Estimated by a model fitted to DFT

Calculations on a SrMg2Sb2(0001) [P-3m1]/SiC2N4(111) [Pn-3m] stack with ML-estimated r2SCAN+rVV10 yield an interfacial work of separation of 1.1 J/m2.